Estimates from a network trained on simulations for known or invented materials.

Calculations on Rh2TaB4 in #71 with ML-DFT (r2SCAN) yield a volume-specific absorption cross-section σ_abs/V of a small sphere in H₂O (400–700 nm) of 12.4 μm²/μm³.

Calculations on Th3YAs4 in #221 with ML-DFT (r2SCAN) yield a volume-specific absorption cross-section σ_abs/V of a small sphere in H₂O (400–700 nm) of 10.5 μm²/μm³.

With ML-DFT (r2SCAN), we obtain for VAlS2 in #187 a volume-specific absorption cross-section σ_abs/V of a small sphere in H₂O (400–700 nm) of 14.9 μm²/μm³.

With ML-DFT (r2SCAN), we obtain for CuRhSr2 in #38 a volume-specific absorption cross-section σ_abs/V of a small sphere in H₂O (400–700 nm) of 21.3 μm²/μm³.

With ML-DFT (r2SCAN), we obtain for Y6In23 in Fm-3m a volume-specific absorption cross-section σ_abs/V of a small sphere in H₂O (400–700 nm) of 10.3 μm²/μm³.

Calculations on Al8Y3Sc in #156 with ML-DFT (r2SCAN) yield a volume-specific absorption cross-section σ_abs/V of a small sphere in H₂O (400–700 nm) of 12.2 μm²/μm³.

Calculations on Sn2FeHf in #129 with ML-DFT (r2SCAN) yield a volume-specific absorption cross-section σ_abs/V of a small sphere in H₂O (400–700 nm) of 13.3 μm²/μm³.

Calculations on Ir2CuNb in #63 with ML-DFT (r2SCAN) yield a volume-specific absorption cross-section σ_abs/V of a small sphere in H₂O (400–700 nm) of 7.38 μm²/μm³.

With ML-r²SCAN+rVV10, we obtain for BiLa3N in #221 a volume-specific absorption cross-section σ_abs/V of a small sphere in H₂O (400–700 nm) of 19.1 μm²/μm³.

With ML-r²SCAN+rVV10, we obtain for CuSe in Pmmn a volume-specific absorption cross-section σ_abs/V of a small sphere in H₂O (400–700 nm) of 25.9 μm²/μm³.

Calculations on AlNi2Hf2 in #71 with ML-DFT (r2SCAN) yield a volume-specific absorption cross-section σ_abs/V of a small sphere in H₂O (400–700 nm) of 17.5 μm²/μm³.

Calculations on ZnNiRu in #129 with ML-DFT (r2SCAN) yield a volume-specific absorption cross-section σ_abs/V of a small sphere in H₂O (400–700 nm) of 9.3 μm²/μm³.

With ML-r²SCAN+rVV10, we obtain for Zr3Hf3Te4Se4 in #156 a volume-specific absorption cross-section σ_abs/V of a small sphere in H₂O (400–700 nm) of 16.3 μm²/μm³.

Calculations on Bi2AuNi in #164 with ML-DFT (r2SCAN) yield a volume-specific absorption cross-section σ_abs/V of a small sphere in H₂O (400–700 nm) of 12.4 μm²/μm³.

Calculations on Co2Y2B2CN in #99 with ML-DFT (r2SCAN) yield a volume-specific absorption cross-section σ_abs/V of a small sphere in H₂O (400–700 nm) of 19.1 μm²/μm³.

Calculations on Sc8C3P3N in #166 with ML-DFT (r2SCAN) yield a volume-specific absorption cross-section σ_abs/V of a small sphere in H₂O (400–700 nm) of 13.7 μm²/μm³.

With ML-DFT (r2SCAN), we obtain for Sn5Ni6Y3 in #71 a volume-specific absorption cross-section σ_abs/V of a small sphere in H₂O (400–700 nm) of 17.4 μm²/μm³.

Calculations on CuPt2Rh2 in #12 with ML-DFT (r2SCAN) yield a volume-specific absorption cross-section σ_abs/V of a small sphere in H₂O (400–700 nm) of 9.1 μm²/μm³.

Calculations on AlCu4Ge in #26 with ML-DFT (r2SCAN) yield a volume-specific absorption cross-section σ_abs/V of a small sphere in H₂O (400–700 nm) of 14.2 μm²/μm³.

Calculations on AuSiSe3 in #12 with ML-r²SCAN+rVV10 yield a volume-specific absorption cross-section σ_abs/V of a small sphere in H₂O (400–700 nm) of 9.9 μm²/μm³.

With ML-r²SCAN+rVV10, we obtain for RhLa5Te4 in #166 a volume-specific absorption cross-section σ_abs/V of a small sphere in H₂O (400–700 nm) of 9.9 μm²/μm³.

Calculations on TaCaC in #8 with ML-r²SCAN+rVV10 yield a volume-specific absorption cross-section σ_abs/V of a small sphere in H₂O (400–700 nm) of 24.5 μm²/μm³.

With ML-r²SCAN+rVV10, we obtain for Ba2Ge in #225 a volume-specific absorption cross-section σ_abs/V of a small sphere in H₂O (400–700 nm) of 16.3 μm²/μm³.

Calculations on Sn5Ni3La2 in #115 with ML-DFT (r2SCAN) yield a volume-specific absorption cross-section σ_abs/V of a small sphere in H₂O (400–700 nm) of 15.4 μm²/μm³.

With ML-DFT (r2SCAN), we obtain for HfCuGeSi in P4/nmm a volume-specific absorption cross-section σ_abs/V of a small sphere in H₂O (400–700 nm) of 12.7 μm²/μm³.

Calculations on Ta15Cd in P1 with ML-DFT (r2SCAN) yield a volume-specific absorption cross-section σ_abs/V of a small sphere in H₂O (400–700 nm) of 15.6 μm²/μm³.

Calculations on In8Ca3 in #71 with ML-DFT (r2SCAN) yield a volume-specific absorption cross-section σ_abs/V of a small sphere in H₂O (400–700 nm) of 12.3 μm²/μm³.

With ML-DFT (r2SCAN), we obtain for NbPd6Pt2 in C2/m a volume-specific absorption cross-section σ_abs/V of a small sphere in H₂O (400–700 nm) of 10.4 μm²/μm³.

Calculations on Ga2RhNi2 in #164 with ML-DFT (r2SCAN) yield a volume-specific absorption cross-section σ_abs/V of a small sphere in H₂O (400–700 nm) of 20.0 μm²/μm³.

With ML-DFT (r2SCAN), we obtain for Ag2In5 in I4/mmm a volume-specific absorption cross-section σ_abs/V of a small sphere in H₂O (400–700 nm) of 5.33 μm²/μm³.

Calculations on Sc8Bi in Amm2 with ML-DFT (r2SCAN) yield a volume-specific absorption cross-section σ_abs/V of a small sphere in H₂O (400–700 nm) of 18.9 μm²/μm³.

Calculations on Hf2Sb2TeS in #44 with ML-DFT (r2SCAN) yield a volume-specific absorption cross-section σ_abs/V of a small sphere in H₂O (400–700 nm) of 11.4 μm²/μm³.